At the ML-r²SCAN+rVV10 level, Y/Se site exchange in GeSe$_5$Y$_6$ [C2/m, no. 12] (charge: 0) shows an energy to exchange two nearby atoms of 7.3 eV. At the ML-r²SCAN+rVV10 level, Se/Ag site exchange in Ag$_8$BSe$_6$ [Pmn2$_1$, no. 31] (charge: 0) shows an energy to exchange two nearby atoms of 1.7 eV. According to ML-r²SCAN, Pd/In site exchange in Ba$_8$InPd$_5$ [I-4, no. 82] (charge: 0) has an energy to exchange two nearby atoms of 0.4 eV. According to ML-r²SCAN, Nb/Ge site exchange in GeNb$_2$O$_7$ [Pnma, no. 62] (charge: 0) has an energy to exchange two nearby atoms of 1.2 eV. According to ML-r²SCAN, Hf/Pt site exchange in Hf$_7$Mg$_2$Pt$_{12}$SnZn$_6$ [P4/mmm, no. 123] (charge: 0) has an energy to exchange two nearby atoms of 1.7 eV. According to ML-r²SCAN+U, Ir/Mo site exchange in Ir$_2$Mo$_3$O$_{12}$ [P2$_1$3, no. 198] (charge: 0) has an energy to exchange two nearby atoms of 2.9 eV. At the ML-r²SCAN level, Mn/Rb site exchange in MnNiRb$_2$S$_4$ [Fddd, no. 70] (charge: 0) shows an energy to exchange two nearby atoms of 3.2 eV. At the ML-r²SCAN level, Fe/Pt site exchange in Fe$_2$Ge$_4$La$_3$Pt$_2$ [Immm, no. 71] (charge: 0) shows an energy to exchange two nearby atoms of 0.4 eV.